Properties predicted by machine learning for materials that may not exist (not first-principles results)

## Ba3Cu2NiGe4Ir2 (space group R3m)
ML-r²SCAN results
shear modulus of elasticity: 30.3 GPa

## BiMn2Sb2 (space group Im-3m)
ML-r2SCAN+rVV10 results
shear modulus of elasticity: 19.6 GPa